Rough figures, taken from calculations and perturbed at random

C [Fd-3m], P on C's site next to interstitial C; approximate HSE (remark: P_C–C_i(+1) is lower with its parts further apart; the host may rearrange around P_C–C_i(-1)); (-1/+1) CTL below the CBM: 3.31 eV
ZrSiO4 [I4_1/amd, tetragonal], defect pair of P substituting for Si and a Zr monovacancy; approximate HSE (remark: P_Si–v_Zr can rearrange into a lower defect); (-3/-1) CTL below the CBM: 4.19 eV
MgO [Fm-3m], F on O's site next to Sc on Mg's site; approximate HSE; donor ionization energy (0/+1): 0.27 eV
bixbyite In2O3 [Ia-3, cubic], In monovacancy; approximate HSE; (-3/0) CTL below the CBM: 0.21 eV
HfZrO4 [Pc], Al on Hf's site next to La on Hf's site, an ordered alloy; approximate HSE (remark: the host may rearrange around Al_Hf–La_Hf(+1); the host may rearrange around Al_Hf–La_Hf(0)); donor ionization energy (0/+1): 5.22 eV
m-HfO2, defect pair of Al substituting for Hf and an O monovacancy; approximate HSE; (+1/+2) CTL below the CBM: 5.28 eV
rutile GeO2, defect pair of F substituting for O and an O monovacancy; approximate HSE; donor ionization energy (0/+1): 0.23 eV
wurtzite GaN, defect pair of Cd substituting for Ga and Mg substituting for Ga; approximate HSE; (-1/0) CTL below the CBM: 2.81 eV
alpha-Al2O3 [R-3c, rhombohedral], defect pair of F substituting for O and Zr substituting for Al; approximate HSE; (-1/0) CTL below the CBM: 1.49 eV
zincblende SiGe, defect pair of B substituting for Ge and a Si monovacancy, compositionally ordered alloy; approximate HSE; (-1/0) CTL below the CBM: 0.96 eV
beta-Si3N4 [P63/m], Mg on Si's site next to O on N's site; approximate HSE; donor ionization energy (0/+1): 5.58 eV
Si-I, defect pair of a substitutional B dopant and a substitutional Se dopant; approximate HSE; donor ionization energy (0/+1): 0.08 eV
cubic Sc2O3 [Ia-3], N on O's site next to a vacancy of Sc; approximate HSE; (+2/+4) CTL below the CBM: 4.85 eV
rutile SnO2 [P4_2/mnm, tetragonal], defect pair of Al substituting for Sn and N substituting for O; approximate HSE (remark: Al_Sn–N_O(+3) has rearranged away from the named sites); (+3/+4) CTL below the CBM: 1.92 eV
alpha-quartz SiO2, defect pair of S substituting for O and F at an interstitial site; approximate HSE; (-1/0) CTL below the CBM: 3.86 eV
InGaZnO4 [P2/m, monoclinic], defect pair of Al substituting for Ga and F at an interstitial site, compositionally ordered alloy; approximate HSE (remark: Al_Ga–F_i can rearrange into a lower defect); (-1/0) CTL below the CBM: 1.85 eV
4H-SiC, C monovacancy; approximate HSE; (+1/+2) CTL below the CBM: 1.41 eV
alpha-CaF2, defect pair of O substituting for F and a F monovacancy; approximate HSE; (-1/0) CTL below the CBM: 1.05 eV